Neural-network predictions

cubic Y$_{4}$AsSe$_{3}$ (space group Pm$\bar{3}$m, No. 221) | ML-r²SCAN+rVV10 | estimated energy gap: 0.00 eV
monoclinic TiGeTe$_{6}$ (space group C2/m, No. 12) | ML-r²SCAN+rVV10 | estimated energy gap: 0.29 eV
monoclinic AlGaPdS$_{5}$ (space group C2/m, No. 12) | ML-r²SCAN+rVV10 | estimated energy gap: 0.49 eV
hexagonal CrCoCu$_{2}$O$_{6}$ (space group P6$_{3}$, No. 173) | ML-r²SCAN+U | estimated energy gap: 0.17 eV